# A fitted model's guesses for possibly hypothetical materials (not first-principles results)

Rb<sub>3</sub>MnS<sub>3</sub> (P1), lanthanum at the sulfur position by ML-r2SCAN with HSE06 band edges (remark: further charges may be stable) => acceptor level (0/-1) above E<sub>v</sub> 1.69 eV
MgF<sub>2</sub> (P4<sub>2</sub>/mnm), hydrogen in an interstitial position by ML-r2SCAN with HSE06 band edges (remark: further charges may be stable) => acceptor level (0/-1) above E<sub>v</sub> 7.32 eV
Rb<sub>2</sub>Al<sub>2</sub>Cu<sub>2</sub>SnTe<sub>7</sub> (P1), aluminum self-interstitial by ML-r2SCAN+rVV10 with HSE06 band edges (remark: further charges may be stable) => acceptor level (0/-1) above E<sub>v</sub> 1.26 eV
GeSiS<sub>4</sub> (I-4), arsenic at the sulfur position by ML-r2SCAN with HSE06 band edges (remark: further charges may be stable) => acceptor level (0/-1) above E<sub>v</sub> 2.14 eV
AgAlBr<sub>4</sub> (I-4), lithium at the aluminum position by ML-DD-RSH-CAM (remark: further charges may be stable) => acceptor level (0/-1) above E<sub>v</sub> 2.29 eV
Al<sub>2</sub>SbAs (I-42d), nickel at the aluminum position by ML-HSE06 (remark: further charges may be stable) => acceptor level (0/-1) above E<sub>v</sub> 0.34 eV
Ag<sub>3</sub>PO<sub>4</sub> (Pmn2<sub>1</sub>), silicon at the phosphorus position by ML-r2SCAN with HSE06 band edges (remark: further charges may be stable) => acceptor level (0/-1) above E<sub>v</sub> 0.95 eV
CaZn<sub>2</sub>P<sub>2</sub> (Pnma), vacant calcium site by ML-HSE06 (remark: further charges may be stable) => acceptor level (0/-1) above E<sub>v</sub> 0.02 eV
PrOBr (P4/nmm), hafnium at the praseodymium position by ML-r2SCAN+rVV10 with HSE06 band edges (remark: further charges may be stable; 4f levels left out) => acceptor level (0/-1) above E<sub>v</sub> 5.43 eV
Te<sub>2</sub>O<sub>3</sub>F<sub>2</sub> (P-1), tin at the tellurium position by ML-HSE06 (remark: further charges may be stable) => acceptor level (0/-1) above E<sub>v</sub> 2.47 eV
Ag<sub>3</sub>Ge<sub>2</sub>Si<sub>3</sub>P<sub>6</sub> (I-43m), vacant silver site by ML-r2SCAN with HSE06 band edges (remark: further charges may be stable) => acceptor level (0/-1) above E<sub>v</sub> 0.04 eV
Cu<sub>2</sub>WO<sub>4</sub> (P-1), calcium at the copper position by ML-r2SCAN with HSE06 band edges (remark: further charges may be stable) => acceptor level (0/-1) above E<sub>v</sub> 2.17 eV